# Surrogate-model predictions (not calculations)

1. AgMg(110) on MoO2(100) (tugarinovite structure): ML-r2SCAN+rVV10 interface distance d_int 1.54 Å
2. film of monoclinic B4C(010) on monoclinic Ga2O3(100): ML-r2SCAN+rVV10 interface dipole barrier 0.62 eV
3. ordered Ag2Zn0.5Mg0.5 in Cmmm, #65: ML-r2SCAN Debye temperature (Θ_D) 212 K
4. Ni(111)–KCl(001) interface: ML-r2SCAN+rVV10 (remark: this method failed a lab check) work of adhesion (capped at twice the metal surface energy) 0.461 J/m^2
5. Ca2LaGa6 in P6/mmm: ML-r2SCAN interband ε_2 at 1.5 eV 18.8
6. Y4PdGeSe2 in P2/m, #10: ML-r2SCAN resistivity × MFP along the best axis 25.2 ×10⁻¹⁶ Ω m²
7. KRa2Br5 in Immm, #71: ML-r2SCAN+rVV10 shifted to the HSE06 gap long-wavelength refractive index 1.75
8. CuGaAlO4 in P4_122, #91, T = 300 K: ML-r2SCAN isochoric heat capacity per unit volume 3.07 MJ/(m³ K)
9. La6IrS5 in C2/m, #12: ML-r2SCAN+rVV10 dielectric loss factor ε″ at 633 nm wavelength 3.5
10. Gd3AlGaS7 in P1: ML-r2SCAN highest zone-center longitudinal optical phonon frequency 466 cm^-1
11. EuZr2AlGaGe in P2/m: ML-r2SCAN 11 component of the elastic stiffness tensor in Voigt notation 149 GPa
12. CoRh5Ge4 in P4/mmm, #123: ML-r2SCAN lowest plasmon energy ħω_pl 20.9 eV
13. NiIn2 in Fm-3m: ML-r2SCAN electronic DOS at the Fermi energy 0.424 per eV per atom
14. Ba4AsOSe in Cmcm, #63: ML-r2SCAN+rVV10 lowest free-carrier plasma energy 1.75 eV
15. Hf5Sb3 in Pnma, #62: ML-r2SCAN DOS at E_F 0.599 per eV per atom
16. CaNiAgSn5Ge3 in I4mm, #107: ML-r2SCAN lowest free-carrier plasma energy 3.21 eV
17. C18H28CuF2N4O6 in P-1, #2: ML-r2SCAN+rVV10 shifted to the HSE06 gap long-wavelength Δn 0.167
18. Ag7TePd11 in I4/mmm: ML-r2SCAN density 11.2 g cm⁻³
19. Pt5ZnAg4 in P4/mmm, #123: ML-r2SCAN ε′(633 nm) -8.3
20. MgHfZr6 in P4/mmm, #123: ML-r2SCAN reflectance at 650 nm 62.2 %
21. FeRhIn in Pnma, #62: ML-r2SCAN electronic DOS at the Fermi energy 0.464 per eV per atom
22. TaBeFePtO7 in P4_2nm, #102: ML-r2SCAN Fröhlich electron-phonon coupling parameter for holes 2.53
23. europium diiodide (EuI2) in P3m1, #156: ML-HSE06 predicted smallest direct band-gap energy E_g,dir 3.14 eV
24. TaNbCrMn in F-43m, #216: ML-r2SCAN predicted band gap in the presence of spin-orbit coupling 0.00 eV
25. C18H15ClIr2O2 in P-1, #2: ML-r2SCAN with spin–orbit coupling conduction-electron spin splitting 0.0 meV
26. ZnAl2Po4 in I-4, #82: ML-r2SCAN with spin–orbit coupling linear spin-splitting coefficient of the conduction band 0.4633 eV Å
27. Ca3Al2Ga4 in C2/m, #12: ML-r2SCAN resistivity × MFP along the best axis 20.2 ×10⁻¹⁶ Ω m²
28. Ra2SiGe2Pb4Se12 in C2/c, #15: ML-r2SCAN+rVV10 spin-orbit-corrected formation energy per atom -0.86 eV atom⁻¹
29. W26S53 in P1, #1: ML-HSE06 predicted smallest direct gap including spin–orbit coupling (SOC) 1.47 eV
30. MnRhN in P-62m, #189: ML-r2SCAN mean imaginary part of the interband dielectric function from 800 to 2500 nm 41.9
31. TlYAu2Cl8 in P-1: ML-r2SCAN+rVV10 shifted to the HSE06 gap direct contribution to the absorption coefficient at 589 nm 0.6 per μm
32. film of tetragonal Nb4O5(201) on cubic BP(111)A, lattice match 2: ML-r2SCAN+rVV10 shortest nearest-neighbor distance across the interface 1.50 Å